Surrogate-model predictions

According to ML-estimated HSE06, a single Re atom replacing Ca and a single Mn atom replacing Ca side by side in fluorite CaF2 has a binding energy (positive if they attract) (Mn_Ca(0) + Re_Ca(+1) → Mn_Ca–Re_Ca(+1)) of 0.58 eV.

According to ML-r2SCAN, Y on interstitial sites carrying total charge +3 in ZnO (wurtzite) has an energy barrier for diffusion (excluding formation) of 1.03 eV.

According to estimated HSE06, a complex of zinc on the carbon site and interstitial nickel in 4H-SiC (P63mc) has a defect-pair binding energy for Zn_C(0) + Ni_i(0) → Zn_C–Ni_i(0) of 1.76 eV.

At the surrogate HSE06 level, a complex of an As_O substitution and an extra, interstitial nickel atom in monoclinic HfO2 shows a binding energy of the pair in charge state 0 of 0.99 eV.

According to ML-predicted HSE06, N at a site normally held by Ge adjacent to Pt on the Si sublattice in zinc-blende SiGe (F-43m) (an ordered alloy) (remark: shallow levels aren't counted) has a charge transition level (+1/0) below the conduction band minimum of 0.85 eV.

According to ML-estimated HSE06, the 1NN complex of a single Ga interstitial with F occupying one N site in wurtzite GaN (P63mc) (remark: shallow levels aren't counted) has a transition level above valence band (0/-1) of 3.1 eV.

According to ML-predicted HSE06, a complex of a single Be interstitial and Ti occupying one Zn site at nearest-neighbour separation in zinc-blende ZnS has a binding energy (positive if they attract) (Ti_Zn(0) + Be_i(+1) → Ti_Zn–Be_i(+1)) of 1.07 eV.

According to ML-HSE06, a nearest-neighbor pair of an O atom at an interstitial site and substitutional Zn on the Al sublattice in α-Al2O3 has a pair binding energy (Zn_Al(-1) + O_i(-2) → Zn_Al–O_i(-3)) of -0.52 eV.